Surrogate-model predictions

Compound & Functional & Remark & Work of separation [J/m²] \\
\hline
hexagonal Ti (0001)/rhombohedral BaGeF$_{6}$ (11$\bar{2}$0) & surrogate r²SCAN+rVV10 & this method failed a lab check: work of separation & 1.54 \\
trigonal SnS$_{2}$ (0001)/cubic BaF$_{2}$ (111) & surrogate r²SCAN+rVV10 & - & 0.26 \\
MgCu2-type NdPt$_{2}$ (111)/hexagonal Re (0001) & surrogate r²SCAN+rVV10 & - & 3.98 \\
Y (0001)/TiO$_{2}$ (001) (brookite structure) stack & surrogate r²SCAN+rVV10 & this method failed a lab check: a work of adhesion's change between two substrates & 2.81 \\